Please note that all values here are machine-learned estimates of the indicated method's results, not actual calculations or measurements. Some random noise has been added.

Evaluating the trapping energy (energy released when the neutral cluster binds one more neutral interstitial) for the vacancy-centred Sb2V cluster in diamond-cubic germanium with an extra Ag atom between lattice sites attached with estimated HSE gives 3.16 eV.
What does estimated HSE give for the pair binding energy (positive means attraction) for neutral defects of the F-Ta pair (FSi–TaGe) in zinc-blende Si0.5Ge0.5 (chemically ordered alloy)? about 2.4 eV.
Checked the estimated HSE binding energy of the complex (> 0 is attractive) for neutral defects for a vacancy of Sn next to Mn on Sn's site in alpha-SnO (P4/nmm) and got about 0.7 eV.
For a system consisting of Sn (100) on AlF₃ (01-12) (rhombohedral trifluoride type) with 5.2 atoms of F per square nanometre trapped beneath the film (remark: not checked against measurements), the estimated r²SCAN relaxed separation energy per unit area is 0.7 J m-2.
The estimated HSE data give the complex binding energy (neutral defects, > 0 is attractive) for a nearest-neighbor W_Si–Pd_Si pair in diamond cubic Si as 1.01 eV.
In the case of a single C interstitial placed at the ZrGe-on-SiGe (001) interface (remark: an idealized interface), the segregation energy per atom (most stable interface position minus a position inside the semiconductor) from estimated r²SCAN is -2.9 eV.
Estimated HSE | Se on N's site next to interstitial F in h-BN (P63/mmc) | E_bind (positive = bound) for neutral pair from neutral constituents | 4.34 eV
